# Predictions of a model fitted to DFT for known or invented materials

compound	space group	case	functional	remark	result
interface of In0.125Ga0.875As0.6875P0.3125 with In0.5Al0.4375Ga0.0625P, coherently strained to (001)-oriented GaAs	-	-	ML-HSE06+SOC	this method failed a lab check	hole barrier from the first layer into the second 0.62 eV
amorphous C55Al32Ti13 oxide	-	-	ML-r²SCAN with HSE06's shift	a learned potential made the glass; this method failed a lab check	estimated Tauc gap 4.30 eV
Nb	-	Se in dilute solid solution	ML-r²SCAN	-	heat of solution from its element -0.81 eV
Fe2O5P	C2/c, monoclinic	-	ML-HSE06, on the structure from r²SCAN+U	-	electronic permittivity in HSE06 4.98
Cl10ORu2Tl4	I4/mmm, tetragonal	-	ML-r²SCAN+rVV10	-	mean electron effective mass 12.2 electron masses
BaMgRhSr	P-42m, tetragonal	-	ML-r²SCAN+rVV10	-	shear modulus 8.9 GPa
amorphous Co60B25Fe15	-	-	ML-r²SCAN	a learned potential made the glass; the modulus is about 15% above a fully relaxed glass's	Young's modulus 192 GPa
P4/mmm MnPt(110) on R-3m CaCN2(01-12)	-	-	ML-r²SCAN+rVV10	this method failed a lab check	work of separation 1.00 J/m²